Estimates, from a fitted model

Columns: ML-estimated refractive index; ML-estimated volume per atom [Å^3]; ML-estimated E_g [electron-volts]; ML-estimated indentation hardness [gigapascals]
FeB2IrO6: 2.29 9.2 2.04 13.0
(TaH4)2Cd2(CrO4)3: 2.00 10.3 2.49 4.38
Sr2CoS3: 2.29 24 1.51 2.57
CaH8N2F4: 1.41 8.7 7.90 1.11
CuH4SO5: 1.62 9.3 3.32 2.28
Li3ZnC2ClO6: 1.58 11.8 6.10 2.37
SrSi2(BS4)2 [Pnma]: 2.20 21 3.73 3.81
Gd2CrFe2O9: 2.21 12.7 1.81 7.1
(NH4)2CoCl4: 1.66 12.3 3.63 1.34
Ca2Ge0.95Si0.05: 3.84 28 1.09 2.34
Ba3As6N8O6: 1.98 15.7 3.76 4.67
Y3Sc5O12: 1.99 12.4 5.82 11.4
SnSiO4: 1.79 11.6 4.93 11.9
Bi2S6Cd3: 3.14 24 1.50 1.40
K3RbSmICl8: 1.63 32 3.57 0.65
SnSO: 2.43 17.8 2.41 4.59
Li6TiPbC4O8: 1.99 11.0 2.80 3.61
K0.51Fe1.49HSeO: 2.28 15.4 1.63 2.76
Fe2Ga4O9 [Pbam]: 2.15 10.3 2.53 11.4
Fe1.05Mn0.0092Ca0.0008Ge0.96H6O6 [P42/n]: 1.71 8.2 3.09 2.82
CdTiS3: 3.14 20 1.15 2.03
LiGa0.95In0.05N4H8: 1.63 9.0 4.40 2.53
Ce3ReO8: 2.24 13.7 1.64 8.5
ZnSiF6: 1.40 11.4 9.23 3.66